Learned estimates of DFT results for known or invented materials (not simulated directly).

Calculations on a Se_Si center in SiPSe [Pnna] with ML-HSE06 hybrid DFT (remark: further charges may be stable) yield a transition level above valence band (+1/0) of 0.84 eV.
With ML-r2SCAN meta-GGA, we obtain for K2ZrSc4H3S8 [Cmcm] (remark: without LO-TO splitting) a highest zone-center phonon of 1623 cm⁻¹.
Calculations on the (100) surface of La8PdCu2 [C2/m] with ML-r2SCAN meta-GGA yield a work function of 2.71 eV.
Calculations on amorphous Si0.6Sr0.28Mg0.12O0.92N0.45 with an ML model of a learned potential yield a density of 3.31 g/cm³.
With ML-HSE06 hybrid DFT, we obtain for an Y_Ge center in La3CuGeSe7 [P63] (remark: further charges may be stable) a transition level above valence band (0/-1) of 0.20 eV.
With ML-r²SCAN+rVV10, we obtain for amorphous Ta2O5-HfO2-ZrO2 (molar ratio 65.3:19.8:14.9) (remark: a learned potential made the glass) a density of 7.61 g/cm³.
With ML-HSE06 hybrid DFT, we obtain for Zr3SiSb4Pd16 [I-4] a predicted band gap of 0.00 eV.
Calculations on amorphous As45Se38Ge17 with an ML model of a learned potential yield a density of 4.36 g/cm³.